At the ML-HSE06 level, amorphous SiSbSeS (atomic ratio Si:Sb:Se:S = 4:14:77:5) (remark: a learned potential made the glass) shows a predicted gap without tail states of 1.80 eV.
According to ML-HSE06, amorphous La–Ta–Ti–O–N (30.4 at.% La, 8.1 at.% Ta, 2 at.% Ti, 38.7 at.% O and 20.8 at.% N) (remark: a learned potential made the glass) has a predicted gap with tail states of 3.50 eV.
At the ML-r²SCAN+D3 level, amorphous Ge10Ga10S50Se30 (remark: a learned potential made the glass) shows a predicted gap without tail states of 1.67 eV.
According to ML-HSE06, amorphous Si83Sc17 oxide (remark: a learned potential made the glass) has a predicted gap with tail states of 5.84 eV.
According to ML-r2SCAN, amorphous Mg62As38 oxide (remark: a learned potential made the glass) has a predicted gap with tail states of 3.53 eV.
According to ML-r2SCAN, amorphous S97Ti3 oxynitride with 13% N (remark: a learned potential made the glass) has a predicted gap with tail states of 2.80 eV.
At the ML-HSE06 level, amorphous Mg–Si–Y–O (22.7 at.% Mg, 16.5 at.% Si, 2.1 at.% Y and 58.8 at.% O) (remark: a learned potential made the glass) shows a predicted gap with tail states of 5.33 eV.
According to ML-HSE06, amorphous GaAsSbS (atomic ratio Ga:As:Sb:S = 26:16:9:49) (remark: a learned potential made the glass) has a predicted gap without tail states of 2.28 eV.
According to ML-r2SCAN, amorphous Ga–Mg–O (23.4 at.% Ga, 20.8 at.% Mg and 55.8 at.% O) (remark: a learned potential made the glass) has a predicted gap with tail states of 3.22 eV.
At the ML-HSE06 level, amorphous Mg–Sc–Ge–O (17.6 at.% Mg, 16.8 at.% Sc, 7.6 at.% Ge and 58 at.% O) (remark: a learned potential made the glass) shows a predicted gap with tail states of 4.84 eV.
At the ML-r²SCAN+D3 level, amorphous ScGaTeS (atomic ratio Sc:Ga:Te:S = 26:18:23:33) (remark: a learned potential made the glass) shows a predicted gap without tail states of 1.86 eV.
At the ML-r2SCAN level, amorphous Ta–Al–La–Si–O (17.8 at.% Ta, 6.1 at.% Al, 5.8 at.% La, 2.6 at.% Si and 67.6 at.% O) (remark: a learned potential made the glass) shows a predicted gap with tail states of 3.87 eV.
At the ML-HSE06 level, amorphous Mg–Si–Y–O (14.5 at.% Mg, 13.3 at.% Si, 12.5 at.% Y and 59.8 at.% O) (remark: a learned potential made the glass) shows a predicted gap with tail states of 5.40 eV.
At the ML-HSE06 level, amorphous La57Si34Ti9 oxynitride with 35% N (remark: a learned potential made the glass) shows a predicted gap with tail states of 3.70 eV.
According to ML-HSE06, amorphous Si–Sc–O (23.3 at.% Si, 12 at.% Sc and 64.7 at.% O) (remark: a learned potential made the glass) has a predicted gap with tail states of 5.62 eV.
At the ML-HSE06 level, amorphous GaGeAsS (atomic ratio Ga:Ge:As:S = 11:40:6:43) (remark: a learned potential made the glass) shows a predicted gap without tail states of 1.94 eV.
At the ML-HSE06 level, amorphous GaSiTeS (atomic ratio Ga:Si:Te:S = 17:4:9:70) (remark: a learned potential made the glass) shows a predicted gap without tail states of 1.92 eV.
According to ML-r2SCAN, amorphous Si–Mg–O–N (31.9 at.% Si, 3.5 at.% Mg, 58.7 at.% O and 5.8 at.% N) (remark: a learned potential made the glass) has a predicted gap with tail states of 4.15 eV.
According to ML-r2SCAN, amorphous Al–Si–Mg–O (18.7 at.% Al, 12.8 at.% Si, 7.4 at.% Mg and 61.1 at.% O) (remark: a learned potential made the glass) has a predicted gap with tail states of 4.23 eV.
According to ML-r2SCAN, amorphous Si–Al–O–N (35 at.% Si, 1.8 at.% Al, 44.2 at.% O and 19 at.% N) (remark: a learned potential made the glass) has a predicted gap with tail states of 3.84 eV.
At the ML-HSE06 level, amorphous GeSbSeS (atomic ratio Ge:Sb:Se:S = 34:5:41:20) (remark: a learned potential made the glass) shows a predicted gap without tail states of 2.24 eV.
According to ML-HSE06, amorphous GaAsSe (atomic ratio Ga:As:Se = 23:23:54) (remark: a learned potential made the glass) has a predicted gap without tail states of 2.20 eV.
At the ML-r²SCAN+D3 level, amorphous Ge25S36Te39 (remark: a learned potential made the glass) shows a predicted gap without tail states of 1.32 eV.
According to ML-HSE06, amorphous Al–Sc–Mg–O (25.6 at.% Al, 9.1 at.% Sc, 6.6 at.% Mg and 58.7 at.% O) (remark: a learned potential made the glass) has a predicted gap with tail states of 5.20 eV.